ML estimates (not calculations):

| crystal | symmetry | system | method | result |
|---|---|---|---|---|
| V$_{4}$Hf$_{9}$B (10$\bar{1}$0) surface | P6$_{3}$/mmc | - | ML-r2SCAN | F adsorption energy (r2SCAN) -3.06 eV |
| Sn$_{3}$Y$_{2}$Te$_{6}$ (001) surface | C2/m | - | ML-RPBE | DFT (RPBE) adsorption energy for S* 0.44 eV |
| Fe$_{4}$CaO$_{6}$ (130) surface | Cmcm | - | ML-RPBE | DFT (RPBE) adsorption energy for O* 0.99 eV |
| AcTh2P3 | C2/m | (201) surface | an ML model of the study of adsorption in HSE06+D4 (starting from r²SCAN's structures) | HSE06+D4 adsorption energy of sulfur -2.47 eV |
| Li3InP2 | P-3m1 | (0001) surface | an ML model of the study of adsorption in HSE06+D4 (starting from r²SCAN's structures) | adsorption energy E$_{ads}$ of CO calculated using HSE06 with the D4 dispersion correction -0.40 eV |
| Ba5Sb2O2 | P4/mmm | (102) surface | an ML model of the study of adsorption in HSE06+D4 (starting from r²SCAN's structures) | adsorption energy E$_{ads}$ of OH calculated using HSE06 with the D4 dispersion correction -1.13 eV |
| CuAg$_{3}$Ca$_{3}$ (010) surface | Cmcm | - | ML-RPBE | DFT (RPBE) adsorption energy for N* -0.03 eV |
| EuSrTe$_{2}$ (0001) surface | R$\bar{3}$m | - | ML-RPBE | adsorption energy of COOH calculated with the RPBE functional -0.95 eV |
| AlPd$_{2}$Si (110) surface | Fm$\bar{3}$m | - | ML-RPBE | DFT (RPBE) adsorption energy for O* -0.43 eV |
| Ni$_{3}$Si$_{5}$ (10$\bar{1}$) surface | P2$_{1}$/c | - | an ML model of the study of adsorption in HSE06 (starting from r²SCAN's structures) | H adsorption energy (HSE06) -0.50 eV |
| Ag$_{3}$In$_{3}$Te$_{2}$ (112) surface | Pmmm | - | ML-r2SCAN | H adsorption energy (r2SCAN) 0.37 eV |
| SnGe$_{7}$Te$_{4}$Se$_{4}$ (001) surface | P$\bar{1}$ | - | an ML model of the study of adsorption in HSE06 (starting from r²SCAN+rVV10's structures) | S adsorption energy (HSE06) 0.63 eV |
| Ni$_{2}$HfB$_{2}$ (103) surface | I4/mmm | - | an ML model of the study of adsorption in HSE06+D4 (starting from r²SCAN's structures) | adsorption energy E$_{ads}$ of CH$_{3}$ calculated using HSE06 with the D4 dispersion correction -0.18 eV |
| HgAl$_{2}$Yb (221) surface | Pmma | - | ML-RPBE | DFT (RPBE) adsorption energy for N* -0.99 eV |
| Ir$_{7}$Eu$_{3}$B$_{2}$ (0001) surface | R$\bar{3}$m | - | ML-RPBE | DFT (RPBE) adsorption energy for C* 1.60 eV |
| Fe$_{4}$ZrSi$_{2}$ (210) surface | P4$_{2}$/mnm | - | an ML model of the study of adsorption in HSE06+D4 (starting from r²SCAN's structures) | adsorption energy E$_{ads}$ of OH calculated using HSE06 with the D4 dispersion correction -1.56 eV |
| Ir$_{2}$PSe$_{2}$ (0001) surface | R$\bar{3}$m | - | ML-r2SCAN | adsorption energy of OOH calculated with the r²SCAN functional 4.74 eV |
| Sn$_{3}$PdY$_{3}$ (11$\bar{1}$) surface | C2/m | - | ML-RPBE | DFT (RPBE) adsorption energy for H* -0.25 eV |
| Cu$_{4}$LaBa (001) surface | Pmmm | - | ML-RPBE | adsorption energy of COOH calculated with the RPBE functional -1.45 eV |
| LuNi3SiP | P6/mmm | (11-22) surface | ML-r2SCAN | H adsorption energy (r2SCAN) -0.74 eV |
| GaIn$_{2}$MnTi$_{4}$ (101) surface | P4/mmm | - | ML-RPBE | DFT (RPBE) adsorption energy for H* -0.76 eV |
| TaZr$_{2}$Ge$_{2}$ (211) surface | P4/mbm | - | ML-RPBE | DFT (RPBE) adsorption energy for Cl* -2.53 eV |
| TiMnHgO$_{6}$ (11$\bar{2}$0) surface | R3m | - | ML-r2SCAN | adsorption energy of H$_{2}$O calculated with the r²SCAN functional -0.99 eV |
| Rh$_{7}$Sc (111) surface | Fm$\bar{3}$m | - | an ML model of the study of adsorption in HSE06+D4 (starting from r²SCAN+rVV10's structures) | HSE06+D4 adsorption energy of sulfur -2.77 eV |
| Au$_{2}$Ni (10$\bar{1}$1) surface | P$\bar{3}$m1 | - | ML-RPBE | adsorption energy of OH calculated with the RPBE functional 0.64 eV |
| TbMg | Pm-3m | (110) surface | ML-r2SCAN | O adsorption energy (r2SCAN) -3.36 eV |
| In$_{3}$Cu$_{7}$Ni$_{8}$ (331) surface | Cmmm | - | ML-RPBE | DFT (RPBE) adsorption energy for H* -0.52 eV |
| Ga$_{4}$BaO$_{7}$ (11$\bar{2}$2) surface | P312 | - | ML-r2SCAN | adsorption energy of CO calculated with the r²SCAN functional -0.68 eV |
| BaSr2As6 | Cmmm | (131) surface | an ML model of the study of adsorption in HSE06+D4 (starting from r²SCAN+rVV10's structures) | HSE06+D4 adsorption energy of hydrogen -0.04 eV |
| Sc2Si3O8 | C2/m | (010) surface | an ML model of the study of adsorption in HSE06 (starting from r²SCAN's structures) | energy of adsorption of CO from the Heyd–Scuseria–Ernzerhof (HSE06) functional -0.93 eV |
| Ag$_{4}$AsSe$_{3}$ (0001) surface | R$\bar{3}$m | - | ML-r2SCAN | S adsorption energy (r2SCAN) 0.22 eV |
| Hf$_{3}$CN (130) surface | Cmcm | - | ML-r2SCAN | H adsorption energy (r2SCAN) -1.42 eV |